ML estimates for real and hypothetical materials (not simulated directly):

Formula	Space group	System	Theory	Remark	Result
Al-Ir-Cu-Ga compound Al$_{2}$IrCuGa$_{4}$	#38	-	ML-r2SCAN	-	shear elastic modulus 50 GPa
La$_{0.38}$Ta$_{0.36}$Ti$_{0.26}$O$_{1.71}$N$_{0.19}$ glass	-	-	ML-r2SCAN	a learned potential made the glass	DC dielectric constant 23.5
bismuth gallium telluride Bi$_{3}$GaTe$_{6}$	#14	Te on the Ga site	ML-r²SCAN+rVV10 with HSE06 band edges	further charges may be stable	(+/0) charge transition level above the VBM 0.53 eV
TaMoFeMgSi$_{2}$	#139	(103) facet	ML-RPBE	-	energy of nitrogen adsorption with the revised Perdew–Burke–Ernzerhof (RPBE) functional -1.29 eV
magnesium scandium sulfide MgSc$_{2}$S$_{4}$	#36	-	ML-r2SCAN	-	high-frequency dielectric constant 6.65
AgGaTe2	Pna21	Ag vacancy	ML-HSE06	further charges may be stable	acceptor ionization energy (0/−) 0.04 eV
tungsten hydride W$_{2}$H$_{5}$	#4	-	ML-QSGW	-	estimated band gap 1.46 eV
tantalum molybdenum carbide TaMo$_{2}$C$_{2}$	#127	neutral Mo vacancy, Mo-rich growth conditions	ML-r2SCAN	-	formation energy 1.88 eV